# Output of a DFT surrogate for known or invented materials

We ran ML-r2SCAN+rVV10 on bilayer AsCl3 (remark: this method failed a lab check) and found that its work of adhesion (Wad) is 0.17 J/m2.
We ran ML-r2SCAN+rVV10 on bilayer YBr3 (remark: this method failed a lab check) and found that its work of adhesion (Wad) is 0.16 J/m2.
When bilayer NbNi2Te3 is calculated with ML-r2SCAN+rVV10 (remark: this method failed a lab check), the work of adhesion (Wad) is 0.36 J/m2.
We ran ML-r2SCAN+rVV10 on bilayer PdSeS (remark: this method failed a lab check) and found that its work of adhesion (Wad) is 0.41 J/m2.
When bilayer ONiSe2 is calculated with ML-r2SCAN+rVV10 (remark: this method failed a lab check), the work of adhesion (Wad) is 0.36 J/m2.
When bilayer Mg2Ga2Te5 is calculated with ML-r2SCAN+rVV10 (remark: this method failed a lab check), the work of adhesion (Wad) is 0.24 J/m2.
We ran ML-r2SCAN+rVV10 on bilayer VW2I3 (remark: this method failed a lab check) and found that its work of adhesion (Wad) is 0.28 J/m2.
We ran ML-r2SCAN+rVV10 on bilayer Zn2In2S5 (remark: this method failed a lab check) and found that its work of adhesion (Wad) is 0.52 J/m2.
We ran ML-r2SCAN+rVV10 on bilayer CdTe2Br (remark: this method failed a lab check) and found that its work of adhesion (Wad) is 0.31 J/m2.
We ran ML-r2SCAN+rVV10 on bilayer AlSnSe3 (remark: this method failed a lab check) and found that its work of adhesion (Wad) is 0.27 J/m2.
When bilayer Ta2PtS7 is calculated with ML-r2SCAN+rVV10 (remark: this method failed a lab check), the work of adhesion (Wad) is 0.32 J/m2.
We ran ML-r2SCAN+rVV10 on bilayer PtTe (remark: this method failed a lab check) and found that its work of adhesion (Wad) is 0.71 J/m2.